Na2P2Zr (space group Ibam) by ML-r²SCAN+rVV10 => electron band mass 1.10 m₀
Ir2K9Mn9O48Te4 (space group Immm) by ML-r²SCAN+U => electron band mass 7.9 m₀
CuLiS2 (space group P2/c) by ML-DFT-r2SCAN => electron band mass 0.46 m₀
Al2S5SrZn (space group C2/m) by ML-r²SCAN, without spin-orbit coupling, over all directions => electron band mass 0.51 m₀
GaH8LiN4 (space group P2_1/c) by ML-r²SCAN+rVV10 => electron band mass 0.49 m₀
Cs3K2Gd5F20 (space group Pc) by ML-DFT-r2SCAN => electron band mass 31 m₀
Mg2MnCeO6 (space group R3) by ML-r²SCAN+U => electron band mass 11.5 m₀
AgAlSe4Sn (space group Imma) by ML-DFT-r2SCAN => electron band mass 0.154 m₀
Ba3CuO9Ru2 (space group C2/m) by ML-DFT-r2SCAN => electron band mass 6.6 m₀
As2Pd3S6 (space group P-42m) by ML-DFT-r2SCAN => electron band mass 0.76 m₀
Ag2Mn2S3 (space group C2/c) by ML-DFT-r2SCAN => electron band mass 0.60 m₀
AgDy2MoO6 (space group P2_1/c) by ML-DFT-r2SCAN => electron band mass 2.67 m₀
Cl6KNbPu (space group P-31c) by ML-r²SCAN+rVV10 => electron band mass 32 m₀
Au7NbS6 (space group P3_221) by ML-DFT-r2SCAN => electron band mass 0.62 m₀
Br4CoNa (space group Pnma) by ML-r²SCAN+U+rVV10 => electron band mass 15.4 m₀
KLa4O4Te3Tl (space group C2/m) by ML-DFT-r2SCAN => electron band mass 0.93 m₀
O8Sn3Ti (space group P4_2/mnm) by ML-r²SCAN, without spin-orbit coupling, over all directions => electron band mass 1.33 m₀
As2Be2Sr (space group P-3m1) by ML-DFT-r2SCAN => electron band mass 0.40 m₀
Be6Ge2O12Si (space group P-1) by ML-DFT-r2SCAN => electron band mass 0.54 m₀
LiGe3SbTe5 (space group Cm) by ML-DFT-r2SCAN => electron band mass 0.214 m₀
HfPd2Sb2Zr (space group P1) by ML-DFT-r2SCAN => electron band mass 0.77 m₀
Ca4OSe3 (space group P4/mmm) by ML-r²SCAN+rVV10 => electron band mass 0.45 m₀
Gd3NbO4Te3 (space group Pna2_1) by ML-DFT-r2SCAN => electron band mass 5.5 m₀
Ac2C8Ca7Se2 (space group I4/mcm) by ML-r²SCAN, without spin-orbit coupling, over all directions => electron band mass 0.85 m₀
FeO39Y25 (space group R3) by ML-r²SCAN+U => electron band mass 45 m₀
YTl3Se2S2 (space group P-1) by ML-r²SCAN+rVV10 => electron band mass 0.42 m₀
C18H18Br2O (space group P-1) by ML-r²SCAN+rVV10 => electron band mass 6.2 m₀
Cl5Cu2Rb3 (space group Pnma) by ML-r²SCAN+rVV10 => electron band mass 0.48 m₀
Br4CsKTl2 (space group P2/m) by ML-r²SCAN+rVV10 => electron band mass 0.49 m₀
Ca3MgTe4 (space group Pm-3m) by ML-r²SCAN+rVV10 => electron band mass 0.29 m₀
CuO8RhS2 (space group C2/m) by ML-DFT-r2SCAN => electron band mass 1.95 m₀
Ba2CoF6 (space group P2_1) by ML-r²SCAN+U => electron band mass 48 m₀